compound & symmetry & method & states at Fermi level [per eV per atom] \\
\hline
Pd3Ni & P-6m2 & ML-r²SCAN & 1.1 \\
Sc2Ti3Ga3Si8 & P-6m2 & ML-r²SCAN & 0.30 \\
monoclinic Li$_{2}$Mn$_{2}$AlSe$_{6}$ & C2/m & ML-r²SCAN & 0.25 \\
Ti2NbCr5O17 & Pnnm & ML-r²SCAN+U & 0.14 \\
Ag4Zn2F9 & C2/c & ML-r²SCAN & 0.44 \\
rhombohedral Tb$_{3}$As$_{2}$Pt & R$\bar{3}$m & ML-r²SCAN & 0.45 \\
trigonal Zr$_{10}$Be$_{6}$Cd$_{4}$As$_{5}$ & P$\bar{3}$m1 & ML-r²SCAN & 0.33 \\
cubic Mo$_{3}$ZnPtN & P2$_{1}$3 & ML-r²SCAN & 0.37 \\